Machine-learning estimates, not calculations

## monoclinic ZrO2, substitutional P on the O site as a nearest neighbour of one Fe atom in place of a host Zr atom
ML-estimated HSE06 results
remark: shallow levels aren't counted
+2/+1 level, VBM-referenced: 2.69 eV

## HfO2 in Pca21, Mn migration by the interstitial mechanism, polar orthorhombic, charge +2
surrogate r2SCAN results
migration barrier: 2.72 eV

## wurtzite GaN, Ga_i defect and the Re_Ga substitutional defect side by side
surrogate HSE06 results
remark: shallow levels aren't counted
ε(+2/+1) − E_V: 2.13 eV

## 4H-SiC, N_Si-Cl_i complex
ML-HSE06 results
binding energy (attraction positive) for N_Si(0) + Cl_i(+1) → N_Si–Cl_i(+1): 1.89 eV